Please note that all values here are machine-learned estimates of the indicated method's results, not actual calculations or measurements. Some random noise has been added.

For the segregation energy (best interface site versus semiconductor bulk, negative values favour pile-up) for one Sb atom in place of a host Si atom at the interface between Ba and Si(001) (remark: an idealized interface), the estimated r2SCAN value is -1.0 eV.
The estimated HSE06 prediction for the attachment energy (one extra neutral interstitial joining a neutral cluster, positive if bound) of the defect in Si (Fd-3m) made by adding interstitial Au to a dopant-vacancy complex of composition N2V is 4.18 eV.
For ZnO (P63mc) in which a vacancy on the Zn sublattice has captured one Ni atom in an interstitial position (remark: all defects neutral), estimated HSE06 gives the defect-pair binding energy as 5.12 eV.
For the work of separation (relaxed separated slabs minus the joined interface, per unit area, with the impurity on its preferred side) of a film of Na(110) on baddeleyite-type ZrO2(111) with Mg at a coverage of 1.75 ML at the interface (remark: this method failed a lab check: a work of adhesion's change between two substrates), estimated r2SCAN+rVV10 yields 0.8 J/m2.
Note that the estimated HSE06 pairing energy (isolated neutral defects minus neutral pair, positive if bound) for Br at a site normally held by O in the first coordination shell of Co at an interstitial site in LaAlO3 (R-3c) is about 0.45 eV.
Method: estimated r2SCAN; property: segregation energy (best interface site versus semiconductor bulk, negative values favour pile-up); structure: a substitutional Mg atom at an interface site in the V3Si/SiGe(001) stack (remark: an idealized interface); value: -2.35 eV.
For reference, the estimated HSE06 pairwise binding energy for the Bi_Si substitutional defect next to a single Ru atom replacing Si in SiGe (F-43m) (remark: all defects neutral) is 1.0 eV.
In the case of Tl(0001) on B-ended TaB2(0001) (aluminium diboride structure) with 12.1 atoms/nm² of Si where the two meet (remark: this method has passed no lab check, and failed one on pairs that react), the work of separation after relaxation from estimated r2SCAN+rVV10 is about 1.0 J/m2.
Next is the Ti_i defect in the interfacial region of amorphous Ba0.8La0.2O1.1/Si(001) (remark: an idealized interface; a learned potential made the glass), where estimated r2SCAN puts the segregation energy per atom (most stable interface position minus a position inside the semiconductor) at about -0.3 eV.
The estimated r2SCAN dopant segregation energy (best interface site relative to the semiconductor interior, negative if the interface is preferred) for the Zr_i defect at the interface of Mg on Si(111) (remark: an idealized interface) is about -0.96 eV.
